Surrogate-model predictions

Fm-3m Co2FeSi(110) on Fm-3m Ag(100) was studied in ML-r²SCAN+rVV10, where its work of separation per unit area equals 2.56 J/m2.
Within ML-r²SCAN+rVV10, cubic TaIr3(111) deposited on monoclinic Zn2V2O7(110) (remark: this method failed a lab check: work of separation) is found to have a work of separation per unit area of 1.73 J/m2.
hexagonal Sr(0001) deposited on tetragonal SnO(001) was studied in ML-r²SCAN+rVV10 (remark: this method failed a lab check: work of separation), where its work of separation per unit area equals 0.68 J/m2.
Within ML-r²SCAN+rVV10, rhombohedral PdCoO2(0001) deposited on hexagonal TiSe(10-10) is found to have a work of separation per unit area of 3.21 J/m2.
Within ML-r²SCAN+rVV10, Fm-3m MgO(100) on P43212 Y2Ge2O7(001) is found to have a work of separation per unit area of 1.07 J/m2.
hexagonal YSi2(11-20) deposited on body-centered cubic Li(110) was studied in ML-r²SCAN+rVV10, where its work of separation per unit area equals 1.51 J/m2.
Nb(110)/N-terminated tungsten carbide-structured TaN(0001) was studied in ML-r²SCAN+rVV10 (remark: this method has passed no lab check, and failed one on pairs that react), where its interface separation energy equals 6.22 J/m2.
Within ML-r²SCAN+rVV10, rhombohedral LiPb(11-20) deposited on orthorhombic Hf3AlN(021) is found to have a work of separation per unit area of 1.87 J/m2.
Within ML-r²SCAN+rVV10, Pm-3m BaNbO3(100) on I-42m Cu2HgSiTe4(001) (remark: this method failed a lab check: work of separation) is found to have a work of separation per unit area of 1.04 J/m2.
antifluorite Ir2P(111) deposited on cubic CdF2(111) was studied in ML-r²SCAN+rVV10 (remark: this method failed a lab check: work of separation), where its work of separation per unit area equals 0.73 J/m2.
Within ML-r²SCAN+rVV10, 3C-Ag(100) deposited on orthorhombic Ag3Sn(100) is found to have a work of separation per unit area of 1.94 J/m2.
cubic ZrB12(111) deposited on B1 KF(100) was studied in ML-r²SCAN+rVV10 (remark: this method failed a lab check: work of separation), where its work of separation per unit area equals 0.37 J/m2.
Within ML-r²SCAN+rVV10, rhombohedral RbLaSe2(10-14) deposited on chalcopyrite CuInTe2(110) is found to have a work of separation per unit area of 0.41 J/m2.
hexagonal BaAg5(11-21) deposited on tetragonal NbP(001) was studied in ML-r²SCAN+rVV10, where its work of separation per unit area equals 2.46 J/m2.
cubic TiPtGe(110) deposited on orthorhombic Pb3O4(100) was studied in ML-r²SCAN+rVV10, where its work of separation per unit area equals 3.22 J/m2.
Within ML-r²SCAN+rVV10, Pa-3 CuS2(110) on Cmmm Nb5B6(010) is found to have a work of separation per unit area of 4.03 J/m2.
Within ML-r²SCAN+rVV10, orthorhombic inverse perovskite Sr3SiO(100) deposited on cubic perovskite KMgH3(110) is found to have a work of separation per unit area of 0.58 J/m2.
tetragonal CoSn2(100) deposited on cubic ZnS(110) was studied in ML-r²SCAN+rVV10 (remark: this method failed a lab check: work of separation), where its work of separation per unit area equals 0.51 J/m2.
Within ML-r²SCAN+rVV10, β-DyH2(110) deposited on α-Li3N(10-10) (remark: this method failed a lab check: work of separation) is found to have a work of separation per unit area of 1.14 J/m2.
hexagonal Tm(10-10) deposited on tetragonal Cu2ZnGeSe4(001) was studied in ML-r²SCAN+rVV10 (remark: this method failed a lab check: work of separation), where its work of separation per unit area equals 2.89 J/m2.
cubic LuRh2(111) deposited on cubic Laves phase PrMg2(111) was studied in ML-r²SCAN+rVV10, where its work of separation per unit area equals 3.5 J/m2.
Within ML-r²SCAN+rVV10, tetragonal CuInSe2(110) deposited on cubic Cu3NbSe4(110) is found to have a work of separation per unit area of 0.69 J/m2.
face-centered cubic Au(111) deposited on spinel MgSc2S4(100) was studied in ML-r²SCAN+rVV10 (remark: this method failed a lab check: work of separation), where its work of separation per unit area equals 0.84 J/m2.
cubic RbH(110) deposited on orthorhombic Sc2Te3(001) was studied in ML-r²SCAN+rVV10, where its work of separation per unit area equals 0.9 J/m2.